Approximate values from a learned model for materials that may not exist.

[ML-GGA-PBEsol] LuNPt (space group F-43m, cubic), (210) surface plane: E_vac − EF = 3.65 eV
[ML-PBEsol with spin–orbit coupling] GeTe₃Ti₄ (space group Cmmm, orthorhombic): ρ(300 K) = 60 μΩ-cm
[ML-HSE] B₄Ba₂O₁₁Sc₂ (space group C2/c, monoclinic), substitutional sulfur on the oxygen site (S_O) (remark: further charges may be stable): (+1/0) CTL above the VBM = 1.09 eV
[ML-r²SCAN] fcc Pd, single cobalt impurity atom: dissolution energy from the elemental solute = -0.13 eV